# A fitted model's guesses

ML-r2SCAN gives amorphous Si60N31B9 oxide (remark: a learned potential made the glass) a static dielectric constant of 4.61. ML-r2SCAN gives amorphous Hf72Ta22Sn6 oxide (remark: a learned potential made the glass) a static dielectric constant of 18.8.